{"compound": "Dy1 Ga13 Sn3 Ti1", "space_group": "P-42m", "method": "ML-r²SCAN", "interband ε2 (1.25 eV)": 72}